Values estimated by a neural network for possibly hypothetical materials (not calculations)

cubic lithium lead oxide Li2Pb2O3 in I213 / ML-DFT-r2SCAN / largest harvesting figure: 0.11 GPa
triclinic Na6AsPO8 in P-1 / ML-DFT-r2SCAN / total infrared intensity: 6056 km/mol
tetragonal strontium scandium aluminum germanide Sr2Sc4AlGe3 in P-4m2 / ML-DFT-r2SCAN / sunlight absorbed by an opaque piece: 52.7 %
tetragonal silver zinc aluminum telluride AgZn2AlTe4 in I-42m, aluminum vacancy, growth conditions giving the lowest defect formation energy / ML-r2SCAN+rVV10 with HSE06 band edges (remark: further charges may be stable) / formation energy with Fermi level at valence band top (charge +2): 1.98 eV
rhombohedral gallium palladium sulfide GaPdS2 in R-3m / ML-DFT-r2SCAN / bulk over shear modulus: 2.90
monoclinic La8MgPd2 intermetallic in C2/m / ML-DFT-r2SCAN / interband ε2 (2 eV): 19.0
monoclinic C4H13Na5O16P2 in C2/c / ML-r2SCAN+rVV10 shifted to the HSE06 gap / birefringence at 589 nm: 0.067
C8H5NO8U in C2/c / ML-r2SCAN+rVV10 shifted to the HSE06 gap / Abbe number: 27.3
monoclinic thallium lithium molybdenum fluoride TlLiMoF6 in C2 / ML-r2SCAN+U+rVV10 shifted to the HSE06 gap / refractive index at 589 nm: 1.64
tetragonal YZnGaSiGe in P4/nmm / ML-DFT-r2SCAN / mean sound speed: 2.75 km/s
Hf6FeCu in Amm2 / ML-DFT-r2SCAN / Debye temperature: 228 K
orthorhombic Pt2Ag3Au intermetallic in Cmmm / ML-DFT-r2SCAN / reflectance (633 nm): 62.6 %
monoclinic Ag(C4H4N2)(NO2) in C2/c / ML-r2SCAN+rVV10 / vibrational free energy (50 K): 175.7 meV/atom
Ba6P3N in R-3, at 300 K / ML-r2SCAN+rVV10 / four phonon percent of heat carrying phonons scattering: 6.3
Sc3CrAl3Ge2 in P-62m / ML-DFT-r2SCAN / sunlight absorbed by an opaque piece: 48.4 %
orthorhombic NaInTeSe in I212121, tellurium vacancy, growth conditions giving the lowest defect formation energy / ML-r2SCAN+rVV10 with HSE06 band edges (remark: further charges may be stable) / formation energy with Fermi level at valence band top (charge 0): 1.35 eV